According to ML-r2SCAN+rVV10, C10H10N4O8U (P-1, no. 2) has a stiffness matrix element C11 of 32 GPa.
According to ML-r2SCAN+rVV10, ZrTiSe4 (C2/m) has a magnetic moment of 0.00 μ_B/atom.
At the ML-r2SCAN+U+rVV10 level, CdTiO3 (P1, no. 1) shows a me*[001] of 1.8 m₀.
At the ML-r2SCAN level, AlSrH5 (Pnma, no. 62) shows a maximum IR mode intensity of 2340 km/mol.